Surrogate-model predictions

Fd-3m LaRu2(110) covered by I4/mmm TiGa3(112) was studied in ML-estimated r2SCAN+rVV10, where its work of interfacial separation equals 3.29 J m-2.

F-43m InAs(110) covered by Pm-3m TbHg(100) was studied in ML-estimated r2SCAN+rVV10 (remark: this method failed a lab check: work of separation), where its work of interfacial separation equals 2.27 J m-2.

Within ML-estimated r2SCAN+rVV10, P2_1/c MoO2(100) covered by Pnma PtGe(001) is found to have a work of interfacial separation of 1.08 J m-2.

Pnma TiB(210) covered by Fm-3m NbN(100) was studied in ML-estimated r2SCAN+rVV10, where its work of interfacial separation equals 4.13 J m-2.

Cmcm SrSn(111) on Pm-3m BaMoO3(100) was studied in ML-estimated r2SCAN+rVV10, where its work of interfacial separation equals 1.67 J m-2.

P6_3mc CdS(10-10) covered by P6_3/mmc Cd(10-10) was studied in ML-estimated r2SCAN+rVV10 (remark: this method failed a lab check: work of separation), where its work of interfacial separation equals 0.63 J m-2.

Within ML-estimated r2SCAN+rVV10, Im-3m Ir3Ge7(110) covered by Fd-3m ZrMo2(110) is found to have a work of interfacial separation of 4 J m-2.

NaTaO3(001) with a Ca(001) overlayer was studied in ML-estimated r2SCAN+rVV10 (remark: this method failed a lab check: a work of adhesion's change between two substrates), where its work of separation (WoS) equals 1.43 J m-2.

Within ML-estimated r2SCAN+rVV10, Fm-3m CdO(100) covered by Pnnm Bi2O2S(021) is found to have a work of interfacial separation of 0.58 J m-2.

Within ML-estimated r2SCAN+rVV10, Pnma CaSnO3(001) covered by Fd-3m ZnAl2O4(110) is found to have a work of interfacial separation of 2.89 J m-2.

Cmcm ZrTe5(010) covered by P6_3/mmc Nb4AlC3(0001) was studied in ML-estimated r2SCAN+rVV10, where its work of interfacial separation equals 2.08 J m-2.

C2/m Ga2O3(100) on Cmcm BaZnOS(010) was studied in ML-estimated r2SCAN+rVV10, where its work of interfacial separation equals 0.41 J m-2.